Surrogate-model predictions for real and hypothetical materials (not simulated directly)

With ML-r2SCAN+U, we obtain for Ba₄MnO₆ (space group R3̄c, no. 167) a lead of parallel spins over the best other order of -1 meV per magnetic atom.
Calculations on C₆H₉ClN₂O₆S (space group P2₁, no. 4) with ML-r2SCAN+rVV10 yield a distance to the next valence band of 0.001 eV.